compound, symmetry, method, result
ZrTeMoO8, P3m1, ML-HSE06 hybrid DFT, refractive index anisotropy (Δn) 0.080
Ga3Fe10B12Pd12W3, I4/m, ML-r2SCAN meta-GGA, largest sphere-integrated spin magnetic moment 2.45 μB
Gd₂ZrO₅, #62, ML-r2SCAN shifted to the HSE06 gap, refractive index in the long-wavelength limit 2.03
Ni₂PdAu, #123, ML-r2SCAN meta-GGA, degree of spin polarization of the current 45 %
Cd4MnIn2Te8, I-4m2, ML-r2SCAN+rVV10, net spin moment 0.000 μ_B/atom
IrWNi₆, #25, ML-r2SCAN meta-GGA, estimated SOC-corrected band gap 0.00 eV
La₇Au₅, #12, ML-r2SCAN meta-GGA, real dielectric function ε1(633 nm) -11.1
CuCaRuO₄, #74, ML-r2SCAN meta-GGA, volume magnetization μ0M 0.067 T